Formula; Space group; Case; Method; Remark; Result
K2GdScS4; P2/m; (20-1) surface; ML-DFT-r2SCAN; -; VBM depth below vacuum 4.60 eV
GaAs0.6875Sb0.3125/GaAs0.375P0.625 on GaP(001); -; -; ML-HSE06 + SOC; this method failed a lab check; band offset VBM(first layer) − VBM(second layer) 0.92 eV
(011)-oriented monoclinic ReAlO4 surface; No. 14; -; ML-r2SCAN+rVV10; -; work function Φ 5.77 eV
(010)-oriented orthorhombic LaTe3 surface; No. 63; -; ML-r2SCAN+D4; -; surface energy 0.13 J/m^2
Ti4P3/3C-SiC(001) Schottky contact; -; -; ML-r2SCAN with HSE06 band edges; this method failed a lab check; Schottky barrier Φn 0.35 eV
SnTa gate on a-HfO2, interfacial oxygen 7 nm⁻²; -; -; ML-DFT-r2SCAN; a learned potential made the glass; unrelaxed work of adhesion 2.25 J/m^2
CaRh; Cmcm; -; ML-rev-vdW-DF2; -; ΔHf -0.28 eV atom⁻¹
Mo5Au; Cmcm; (001) surface; ML-DFT-r2SCAN; -; work function Φ 4.69 eV
monolayer SnS2 on Os(10-10); -; -; ML-r2SCAN+rVV10; -; rigid work of separation 6.84 J/m^2
trigonal Ga3Sr3SbSi2O14; No. 150; Mn_{Ga} defect; ML-DFT-HSE06; further charges may be stable; trap level Et − Ev (0/-) 3.57 eV
NiRh2; R-3m; -; ML-DFT-r2SCAN; -; ΔHf 0.05 eV atom⁻¹
cubic AgPF6; No. 225; -; ML-DFT-HSE06; -; electronic part of the relative permittivity (εel) 1.86